Surrogate-model predictions

ML-estimated HSE06 gives Ge on Sn's site next to Zr on Sn's site in rutile SnO2 a binding energy for E_F pinned at mid-gap of 0.06 eV.